Surrogate-model predictions

ML-predicted r2SCAN gives Fe on interstitial sites in the +3 charge state in HfO2 [Pca21] (polar orthorhombic) an activation energy for migration of 2.94 eV.
ML-predicted HSE06 predicts that the nearest-neighbour configuration of F at an interstitial site and substitutional Cl on the C site in diamond has a binding energy (positive if they attract) (Cl_C(+1) + F_i(-1) → Cl_C–F_i(0)) of 2.64 eV.